Estimates, from a fitted model

ML-estimated static relative permittivity
Cd0.99Bi0.01O, 18.2
triclinic La10Bi7.94Ga0.06O27 (P1, #1), 33.8
NbSnLuO6, 19.0
orthorhombic NbZrGdO6 (Pnma, #62), 30.3
Pb2Ta2O7, 121
CuH2, 11.8
orthorhombic NbTiNdO6 (Pnma, #62), 39.1
CuH4C5N2O5, 4.13
NbZrHoSe6, 29.0
RbB3Nb6O20 (C2221), 36.3
Nb2CaMnO7, 22.8
Al0.9Ga0.1P, 9.9
Sm3Sb6WCl3O15, 20.2
YbLi3Se3O12, 7.3
Fe2Ga3Pr3O12, 17.7
Ho6CaO10, 16.4